Rough figures, taken from calculations and perturbed at random.

Entry for C on N's site next to Mg on Ga's site in wurtzite GaN (P63mc): approximate hybrid DFT (HSE06) binding energy (positive if they attract) (between neutral defects) = about 0.6 eV.
The approximate hybrid DFT (HSE06) prediction for the segregation energy (from the interior of Ge) of Cl as an interstitial at the interface of Ge on Si0.25Ge0.75(001) (1.59×10¹⁴ per cm²) (remark: another sort of site lies lower; the alloy is an ordered stand-in) is -0.2 eV.
In approximate hybrid DFT (HSE06), the transition level above valence band (+1/-3) associated with the Vac_Ti-Nb_Ti complex in rutile TiO₂ (remark: sensitive to the host's soft mode; the host may rearrange around Nb_Ti–v_Ti(+1)) is 0.97 eV.
[approximate r2SCAN+rVV10 with HSE06 band edges] The conduction offset (film less substrate) for the InN(112̄0) [P6₃mc]/CoCr₂O₄(100) [Fd3̄m] interface is about -3.45 eV.
